crystal; symmetry; system; functional; remark; result
Mg₁₂Cd₃InAsS₁₈; Cmc2₁; -; ML-r2SCAN, without spin-orbit coupling, over all directions; -; electron band mass 0.8 mₑ
melt-quenched amorphous Hf-Ca-Lu-O (cation ratio Hf:Ca:Lu = 47:39:14); -; -; ML-r2SCAN+rVV10; a learned potential made the glass; ρ 7.0 g/cm3
BeGeP₂; I4̄2d; temperature: 300; ML-r²SCAN; -; Tr(κL)/3 of the isotopically pure material at 300 K (BTE, r2SCAN functional) 80 W/(m K)
Ta₅Si₂P; I4/mcm; -; ML-HSE; -; predicted band gap Eg 0.0 eV
Hg₀.₅₆₂₅Cd₀.₄₃₇₅S/GaAs₀.₂₅Sb₀.₇₅, pseudomorphic on InP(001); -; -; ML-HSE06+SOC; this method failed a lab check; valence band discontinuity ΔEv (positive if higher in Hg₀.₅₆₂₅Cd₀.₄₃₇₅S) -1.4 eV
Sb; R3̄m; dilute Ge dopant; ML-r2SCAN+rVV10; -; enthalpy of dissolution of the solute from its elemental form 0.3 eV
Si₃₉C₃₅; P1; -; ML-r²SCAN; -; shear modulus G 183 GPa
amorphous Zr45La28Ti27 oxide; -; -; ML-r2SCAN with HSE06's shift; "a learned potential made the glass; this method failed a lab check"; predicted band gap energy by the Tauc method 4.5 eV
Fm3̄m yttrium monoselenide (100) on P2₁/c lanthanum oxyorthosilicate (101̄); -; -; ML-r2SCAN+rVV10; this method failed a lab check; work of separation 0.8 J/m²
MnTa₂Se₄; P6₃/mcm; -; ML-r²SCAN; -; plasma energy 1.8 eV
amorphous Si54B22Al13Y11 oxynitride with 40% N; -; -; ML-r2SCAN+rVV10; a learned potential made the glass; E 121 GPa
InAs0.375P0.625/In0.1875Al0.6875Ga0.125As on InAs(001); -; -; ML-HSE06+SOC; this method failed a lab check; conduction band discontinuity ΔEc (positive if higher in In₀.₁₈₇₅Al₀.₆₈₇₅Ga₀.₁₂₅As) 0.6 eV
Zr21Mn2V3O51; Pmc21; at 300 K; ML-r2SCAN+U; -; isotopically pure lattice thermal conductivity 2.9 W/(m K)
Ta3FeAl2C; P6322; -; ML-r²SCAN; -; plasma energy 1.9 eV
bilayer RuSe; -; -; ML-r2SCAN+rVV10; this method failed a lab check; work of separation 0.45 J/m²
Gd₄SiO₈; Pnma; -; ML-r²SCAN; -; predicted band gap Eg 4.2 eV
Ag2GaAlSe4; I-4; -; ML-r2SCAN and r2SCAN+rVV10; -; static εr 9
zirconium nitride (100)/monolayer α-In₂Se₃ (octahedral indium down); -; -; ML-r2SCAN+rVV10; -; ideal work of separation (unrelaxed) 2.0 J/m²
YInGa₇B₈F₃₅; I4̄2m; -; ML-HSE; -; predicted band gap Eg 3.9 eV
Sb₂Te₂S; R3̄m; single Sb ↔ Te site swap, charge: 0; ML-r2SCAN+rVV10; -; antisite pair formation energy (nearby sites) 1.1 eV
(101) Ca₂ZrO₄ surface; I4/mmm; -; ML-r²SCAN; -; ionization potential 5.3 eV
melt-quenched amorphous indium-germanium-tellurium (61 at.% In, 21 at.% Ge and 18 at.% Te); -; -; ML-r2SCAN+rVV10; a learned potential made the glass; formation energy per atom (E_form) 0.0 eV/atom
Ca2GeO4; Pnma; Al on Ge's site; ML-DD-RSH-CAM; further charges may be stable; donor level (+/0) above Ev 2.0 eV
fcc Pd; -; dilute Cu dopant; ML-r²SCAN; -; enthalpy of dissolution of the solute from its elemental form -0.2 eV
AgHf₂(AsO₄)₃; R3̄c; -; ML-r²SCAN; -; effective mass of a hole (m*h) 7 mₑ
P-62m CaAgAs(10-10) on 4H SiC(0001)A; -; -; ML-r2SCAN+rVV10 with HSE06 band edges; -; valence band discontinuity ΔEv (positive if higher in CaAgAs) 1.6 eV
Ti₈FeGa₃; P4/mmm; -; ML-r²SCAN; -; shear modulus G 65 GPa
RbPd(SeO4)2; P-1; -; ML-HSE; -; predicted band gap Eg 1.8 eV
Sn6SbAs7; R-3; -; ML-r²SCAN; -; incompressibility 69 GPa
CaIrGe; P4/nmm; -; ML-r²SCAN; -; plasma energy 3.6 eV
K5Ta2Nb3S10F10; I4/m; (001) surface; ML-r²SCAN; -; ionization potential 5.7 eV
ZrRhInSn; Amm2; -; ML-r²SCAN; -; shear modulus G 47 GPa